Surrogate-model predictions

When Cd on Ga's site next to Mo on Ga's site in wurtzite GaN (space group P63mc) is calculated with surrogate HSE06, the equilibrium binding energy at the conduction band's bottom is 0.16 eV.
We ran ML-predicted HSE06 on Sc on Hf's site next to interstitial Cr in monoclinic HfO2 and found that its pair binding energy (Sc_Hf(-1) + Cr_i(+1) → Sc_Hf–Cr_i(0)) is 0.53 eV.
We ran ML-predicted HSE06 on a nearest-neighbor pair of Ta on the Si site and a Ta_Si substitution in β-Si3N4 and found that its binding energy (positive if they attract) (Ta_Si(-1) + Ta_Si(-1) → Ta_Si–Ta_Si(-2)) is 1.18 eV.
When a complex of iron substituting for silicon and sodium at a silicon site in hafnon, HfSiO4 is calculated with ML-HSE06, the binding energy of the complex formed via Fe_Si(-1) + Na_Si(-1) → Fe_Si–Na_Si(-2) is 0.36 eV.
We ran ML-estimated HSE06 on a nearest-neighbor pair of Si in place of one N atom and O replacing a N atom in wurtzite AlN and found that its pair binding energy (O_N(+1) + Si_N(+3) → O_N–Si_N(+4)) is -1.09 eV.
We ran ML-estimated HSE06 on Be replacing a Zn atom next to a V_Zn vacancy in wurtzite ZnO and found that its association energy for Be_Zn(0) + v_Zn(0) → Be_Zn–v_Zn(0) is 0.49 eV.
When Ge on Ga's site next to Se on P's site in 3C-GaP is calculated with ML-predicted HSE06, the binding energy of the +2 complex is -0.59 eV.
We ran ML-estimated HSE06 on Fe at an interstitial site immediately neighbouring a single Ti atom replacing C in diamond and found that its binding energy of the complex formed via Ti_C(0) + Fe_i(0) → Ti_C–Fe_i(0) is 1.69 eV.
When As on Al's site next to a vacancy of Al in rhombohedral LaAlO3 (space group R-3c) is calculated with estimated HSE06, the binding energy (positive if they attract) (As_Al(-2) + v_Al(-3) → As_Al–v_Al(-5)) is -0.67 eV.
When the Pt_C-Cr_i complex in 4H-SiC is calculated with estimated HSE06, the binding energy (positive if they attract) (Pt_C(0) + Cr_i(+1) → Pt_C–Cr_i(+1)) is 1.42 eV.
When substitutional Sc on the Ga site next to a single C atom replacing O in β-Ga2O3 (space group C2/m) is calculated with ML-estimated HSE06, the binding energy of the pair in charge state +2 is -0.15 eV.
When the C_Sc-V_O complex in cubic Sc2O3 (space group Ia-3) is calculated with estimated HSE06, the binding energy (positive if they attract) (C_Sc(+1) + v_O(+2) → C_Sc–v_O(+3)) is 0.97 eV.
When a Mg atom occupying a Si site paired with a Cu_i interstitial in α-quartz SiO2 is calculated with surrogate HSE06, the energy lowering upon pairing, Mg_Si(0) + Cu_i(+2) → Mg_Si–Cu_i(+2) is 1.98 eV.
We ran ML-predicted HSE06 on a Ti_B substitution next to an extra, interstitial Fe atom in h-BN (space group P63/mmc) and found that its complex binding energy, Ti_B(+1) + Fe_i(+1) → Ti_B–Fe_i(+2) is -0.45 eV.
When W occupying one Hf site with Fe at an interstitial site as its nearest neighbour in HfZrO4 (space group Pc) (an ordered alloy) is calculated with ML-predicted HSE06, the binding energy (positive if they attract) (W_Hf(+1) + Fe_i(+1) → W_Hf–Fe_i(+2)) is 0.29 eV.
When an extra, interstitial Co atom paired with an extra, interstitial Si atom in diamond cubic Si (space group Fd-3m) is calculated with surrogate HSE06, the fixed-charge binding energy for Co_i(0) + Si_i(-1) → Co_i–Si_i(-1) is 1.71 eV.
We ran ML-HSE06 on the Cu_i-Na_i pair in MgO (space group Fm-3m) and found that its binding energy for E_F pinned at the conduction band's bottom is 0.87 eV.
When the P-on-O substitution adjacent to Mn at a site normally held by Al in alpha-Al2O3 (space group R-3c) is calculated with ML-HSE06, the energy gain upon Mn_Al(+1) + P_O(+3) → Mn_Al–P_O(+4) is 0.7 eV.
When substitutional B on the W site next to a single F atom replacing S in bulk 2H-WS2 is calculated with ML-estimated HSE06, the binding energy (positive if they attract) (B_W(-1) + F_S(+1) → B_W–F_S(0)) is 1.3 eV.
When the C interstitial next to Sn substituting for Si in ZrSiO4 (space group I41/amd) is calculated with ML-predicted HSE06, the binding energy, neutral complex from neutral partners is 0.54 eV.
When a nearest-neighbor pair of Li substituting for Be and C at an O site in wurtzite BeO (space group P63mc) is calculated with ML-predicted HSE06, the pair binding energy at total charge +3 is 3.89 eV.
When the Si_O-Te_O pair in m-ZrO2 is calculated with ML-estimated HSE06, the equilibrium binding energy at mid-gap is 1.51 eV.
We ran surrogate HSE06 on Ag at a site normally held by Ge paired with the P-on-Ge substitution at nearest-neighbour distance in zinc-blende SiGe (an ordered alloy) and found that its binding energy of the -1 complex is 0.81 eV.
We ran ML-HSE06 on the Te_Ge-O_i complex in diamond-cubic Ge (space group Fd-3m) and found that its binding energy (positive if they attract) (Te_Ge(+2) + O_i(0) → Te_Ge–O_i(+2)) is 0.11 eV.
When C at a site normally held by P immediately neighbouring one As atom in place of a host In atom in zinc-blende InP is calculated with surrogate HSE06, the complex binding energy, As_In(+1) + C_P(-1) → As_In–C_P(0) is 0.58 eV.
When a complex of a Hf_In substitution and Sr substituting for In in cubic In2O3 is calculated with ML-HSE06, the binding energy associated with Hf_In(+1) + Sr_In(-1) → Hf_In–Sr_In(0) is 0.53 eV.
We ran ML-HSE06 on the nearest-neighbour pair of one Mn atom in an interstitial position and the P_In substitutional defect in CuAu-I ordered InGaAs2 (space group P-4m2) (an ordered alloy) and found that its binding energy (positive if they attract) (between neutral defects) is 0.85 eV.
When one Ge atom in an interstitial position paired with a single Be interstitial at nearest-neighbour distance in quartz-type GeO2 is calculated with ML-estimated HSE06, the binding energy (positive if they attract) (Be_i(0) + Ge_i(0) → Be_i–Ge_i(0)) is 1.53 eV.
When the F_Se-N_i complex in 2H-WSe2 is calculated with estimated HSE06, the binding energy associated with F_Se(0) + N_i(0) → F_Se–N_i(0) is 1.44 eV.